formula; method; remark; work of separation W_sep [J/m²]
Cu2GeS3(010)/NaBr(110) junction; ML-r2SCAN+rVV10; this method failed a lab check; 0.37
1T'-MoTe2(001)/Mo(110) junction; ML-r2SCAN+rVV10; this method failed a lab check; 1.70
P6/mmm FeSn(0001) on R-3 CaMgC2O6(21-34); ML-r2SCAN+rVV10; this method failed a lab check; 0.48
Sn(110)/PbSe(111) junction; ML-r2SCAN+rVV10; this method failed a lab check; 0.51
SrMg2Sb2(0001)/SrGe6N8(010) (Imm2) junction; ML-r2SCAN+rVV10; this method failed a lab check; 1.46
hexagonal CdS(11-20)/Lu2Si2O7(010) junction; ML-r2SCAN+rVV10; this method failed a lab check; 0.84
Al(111)/ZrGeTe4(010) junction, lattice match 2; ML-r2SCAN+rVV10; this method failed a lab check; 0.46
GdGaO3(110)/MgPdF6(01-12) junction; ML-r2SCAN+rVV10; this method failed a lab check; 1.27
Fd-3m La2Hf2O7(110) on R-3c LaAlO3(11-20); ML-r2SCAN+rVV10; this method failed a lab check; 1.07
V2C(010)/Dy(10-10) junction; ML-r2SCAN+rVV10; this method failed a lab check; 3.42
Ti2N(110)/ZnV2O6(10-1) junction; ML-r2SCAN+rVV10; this method failed a lab check; 4.06
V3S(110)/Li2Se(111) junction; ML-r2SCAN+rVV10; this method failed a lab check; 0.78
BaHfN2(001)/hexagonal GaN(0001)B junction, lattice match 3; ML-r2SCAN+rVV10; this method failed a lab check; 2.34
Fm-3m NbC(100) on R-3m RbSmS2(0001); ML-r2SCAN+rVV10; this method failed a lab check; 0.23
P4/mmm MnIr(101) on P63/mmc GaS(0001); ML-r2SCAN+rVV10; this method failed a lab check; 0.85
Ge(100)/Na2HgO2(110) junction; ML-r2SCAN+rVV10; this method failed a lab check; 1.07
Ti2C(100)/ErNiSb(110) junction; ML-r2SCAN+rVV10; this method failed a lab check; 2.26
hexagonal Co(0001)/trigonal Si3N4(10-10) junction; ML-r2SCAN+rVV10; this method failed a lab check; 2.59
Ga7Te10(01-12)/YGa2(0001) junction; ML-r2SCAN+rVV10; this method failed a lab check; 2.14
BaHfN2(001)/CuInSe2(110) junction; ML-r2SCAN+rVV10; this method failed a lab check; 0.76
P-3m1 MgBe2N2(10-11) on Fm-3m NaBr(100); ML-r2SCAN+rVV10; this method failed a lab check; 0.28
KMgF3(100)/SrSiAs2(101) (I-42d) junction, lattice match 2; ML-r2SCAN+rVV10; this method failed a lab check; 0.63
Zr3Ge(100)/rhombohedral InSe(0001) junction; ML-r2SCAN+rVV10; this method failed a lab check; 2.13
P-62m TaN(10-11) on Pnna BiTaO4(010); ML-r2SCAN+rVV10; this method failed a lab check; 1.52
tetragonal MoO2(100)/Ti3Al(0001) junction; ML-r2SCAN+rVV10; this method failed a lab check; 4.54
Tl(10-11)/BaSnF6(10-10) junction; ML-r2SCAN+rVV10; this method failed a lab check; 0.26
NbP(103)/CaS(100) junction; ML-r2SCAN+rVV10; this method failed a lab check; 0.58
R-3m KDyS2(0001) on Cmcm VB(111); ML-r2SCAN+rVV10; this method failed a lab check; 0.40
ZrCl2(0001)/SrAs(10-10) junction; ML-r2SCAN+rVV10; this method failed a lab check; 0.46
Bi2MoO6(100)/MgSb2O6(100) junction; ML-r2SCAN+rVV10; this method failed a lab check; 1.70
NaBr(100)/SrN6(011) junction; ML-r2SCAN+rVV10; this method failed a lab check; 0.29
Pd3Sn(111)/YCuO2(11-20) junction; ML-r2SCAN+rVV10; this method failed a lab check; 1.20